Surrogate-model predictions

## ferroelectric orthorhombic hafnium oxide, nearest-neighbor Li_Hf–Ta_Hf pair
ML-predicted DFT-HSE06 results
remark: shallow levels aren't counted
E(3−/4−) - E_VBM: 5.66 eV

## diamond cubic silicon (space group #227), nearest-neighbor Sb_Si–Ti_Si pair
surrogate DFT-HSE06 results
binding energy (> 0 is attractive) for Sb_Si• + Ti_Si× ⇌ (Sb_Si-Ti_Si)•: 0.18 eV